A fitted model's guesses for known or invented materials (not simulated directly)

[ML-r2SCAN+rVV10] In(101) on ThO2(110) (fluorite structure) (remark: this method failed a lab check): W_sep = 0.89 J/m^2
[ML-r²SCAN] ZnNi on amorphous SiO2 (remark: a learned potential made the glass): work of separation with slabs frozen at the interface geometry = 0.28 J/m^2